Predictions of a model fitted to DFT for real and hypothetical materials.

Q: What does ML-r²SCAN give for rhombohedral PdRh2Zn9 (R-3m, no. 166)?
A: The minimum plasma energy ħω_p is 4.2 eV.

Q: What does ML-r²SCAN give for monoclinic Ba2Pt5Ge4 (C2/m, no. 12)?
A: The minimum plasma energy ħω_p is 2.2 eV.

Q: What does ML-r²SCAN give for rhombohedral Sc8B3O4N (R-3m, no. 166)?
A: The minimum plasma energy ħω_p is 2.3 eV.

Q: What does ML-r2SCAN+rVV10 give for hexagonal La4P3Te (P63/mmc, no. 194)?
A: The minimum plasma energy ħω_p is 0.7 eV.